Machine-learning estimates, not calculations

surrogate r2SCAN+rVV10 predicts that the P63/mmc magnesium(0001)/Ibam Ba2ZnSb2(110) interface (remark: this method failed a lab check: work of separation) has an ideal work of separation of 0.52 J m⁻².
surrogate r2SCAN+rVV10 predicts that the Cmcm niobium monoboride (111)/Fm-3m gold(111) interface has an ideal work of separation of 3.04 J m⁻².
surrogate r2SCAN+rVV10 gives the Pm-3n V3Sb(110)/F-43m gallium antimonide (110) interface (remark: this method failed a lab check: work of separation) an ideal work of separation of 3.49 J m⁻².
surrogate r2SCAN+rVV10 gives Pm-3m CuAu3(111) on R-3c Ga2O3(0001) (remark: this method failed a lab check: work of separation) an ideal work of separation of 1.13 J m⁻².
surrogate r2SCAN+rVV10 predicts that the P63/mmc Nb2AlC(0001)/P-3m1 BaMg2Sb2(0001) interface (remark: this method failed a lab check: work of separation) has an ideal work of separation of 2.22 J m⁻².
surrogate r2SCAN+rVV10 gives the Fd-3m ZrW2(100)/Pm-3m LaZn(110) interface an ideal work of separation of 3.35 J m⁻².
surrogate r2SCAN+rVV10 gives the Im-3m tantalum(110)/I4/mcm copper dialuminide (211) interface an ideal work of separation of 4.07 J m⁻².
surrogate r2SCAN+rVV10 gives the Fm-3m neodymium antimonide (100)/Pm-3m ScPt(110) interface an ideal work of separation of 1.48 J m⁻².
surrogate r2SCAN+rVV10 gives I4/mmm In(001) on Fm-3m Co2MnSi(110) an ideal work of separation of 2.17 J m⁻².
surrogate r2SCAN+rVV10 predicts that Sr(111) on SrMoO4(112) (scheelite structure) (remark: this method failed a lab check: a work of adhesion's change between two substrates) has an ideal work of separation of 0.91 J m⁻².
surrogate r2SCAN+rVV10 gives the Fm-3m lanthanum monotelluride (100)/Pca21 hafnium oxide (100) interface (remark: this method failed a lab check: work of separation) an ideal work of separation of 0.99 J m⁻².
surrogate r2SCAN+rVV10 gives I41/a SrZnF4(112) on Fm-3m Cs2TeBr6(111) an ideal work of separation of 0.33 J m⁻².
surrogate r2SCAN+rVV10 predicts that the Pnnm iron diselenide (010)/Pm-3m cesium bromide (110) interface has an ideal work of separation of 0.29 J m⁻².
surrogate r2SCAN+rVV10 gives Pbcn FeAl3Si2(110) on R-3m LaCuO2(11-20) (remark: this method failed a lab check: work of separation) an ideal work of separation of 1.28 J m⁻².
surrogate r2SCAN+rVV10 gives the P63/mmc cobalt(10-10)/I4/mcm copper dialuminide (101) interface an ideal work of separation of 3.41 J m⁻².
surrogate r2SCAN+rVV10 predicts that the P-6m2 molybdenum phosphide (10-10)/R-3m bismuth selenide (0001) interface (remark: this method failed a lab check: work of separation) has an ideal work of separation of 0.46 J m⁻².
surrogate r2SCAN+rVV10 gives the Immm Ti3B4(001)/Pm-3m thallium bromide (110) interface (remark: this method failed a lab check: work of separation) an ideal work of separation of 1.13 J m⁻².
surrogate r2SCAN+rVV10 gives the P63/mmc trititanium aluminide (0001)/Fm-3m strontium sulfide (100) interface (remark: this method failed a lab check: work of separation) an ideal work of separation of 1.06 J m⁻².
surrogate r2SCAN+rVV10 predicts that Fm-3m Mg2Ge(111) on Fd-3m C(111) has an ideal work of separation of 2.16 J m⁻².
surrogate r2SCAN+rVV10 gives the P6422 tantalum disilicide (0001)/P4/mmm TiAlN2(001) [rock salt (100)] interface an ideal work of separation of 2.94 J m⁻².
surrogate r2SCAN+rVV10 predicts that the P4/mcc niobium tetratelluride (110)/Im-3m iron(110) interface has an ideal work of separation of 1.9 J m⁻².
surrogate r2SCAN+rVV10 predicts that the Cmcm BaPd(010)/R-3m RbTmS2(10-14) interface (remark: this method failed a lab check: work of separation) has an ideal work of separation of 0.79 J m⁻².
surrogate r2SCAN+rVV10 predicts that the P63/mmc titanium(10-11)/Pm-3m ZrRh3(110) interface has an ideal work of separation of 5.7 J m⁻².
surrogate r2SCAN+rVV10 gives I4/mcm Hf2Si(211) on Cmcm HfSi2(021) an ideal work of separation of 3.24 J m⁻².